Machine-learning estimates, not calculations

rutile TiO2, mobile interstitial Ni, q = +1 by ML-r2SCAN -> kinetic barrier to long-range diffusion 0.47 eV